Estimates for ideal, clean interfaces

surrogate r2SCAN+rVV10 predicts that the NbAs2(001) [C2/m]/Ti6O(10-10) [P-31c] interface has an ideal work of separation (W_sep) of 4.5 J/m^2.
surrogate r2SCAN+rVV10 predicts that the PrB6(111) [Pm-3m]/Co2Si(001) [Pnma] interface has an ideal work of separation (W_sep) of 2.5 J/m^2.
surrogate r2SCAN+rVV10 gives the TbHg(111) [Pm-3m]/OsAs2(101) [Pnnm] interface (remark: this method failed a lab check: work of separation) an ideal work of separation (W_sep) of 2.8 J/m^2.
surrogate r2SCAN+rVV10 predicts that Si-terminated RuSi(111) (caesium chloride structure) covered by Fe(110) (remark: this method has passed no lab check, and failed one on pairs that react) has a separation work of 3.9 J/m^2.